Predictions of a model fitted to DFT

[ML-r2SCAN+rVV10 with HSE06 band edges] Pm-3m ScPt(110) on Ia-3 Gd2O3(110) (remark: this method failed a lab check; 4f levels left out): Schottky barrier to the conduction band = 1.13 eV